Neural-network predictions for materials that may not exist (not first-principles results).

K3Tl3RuO8 (C2/m)
functional: ML-r2SCAN
DOS(E_F) (with SOC): 0.104 per eV per atom

Sr3Au4In2 (C2/m)
functional: ML-r2SCAN
DOS(E_F) (with SOC): 0.548 per eV per atom